Machine-learning estimates, not calculations

* LiZn(100)/fcc Co(111) interface: ML-estimated r²SCAN+rVV10 work of separation 2.6 J/m²
* P4/nmm ZrS(001) on P-6m2 TaN(10-10): ML-estimated r²SCAN+rVV10 work of separation 1.7 J/m²
* PdP$_{2}$O$_{6}$(010)/Ca$_{4}$P$_{2}$O(001) interface: ML-estimated r²SCAN+rVV10 work of separation 0.9 J/m²
* NbP(103)/Na$_{2}$S(110) interface: ML-estimated r²SCAN+rVV10 (remark: this method failed a lab check: work of separation) work of separation 0.7 J/m²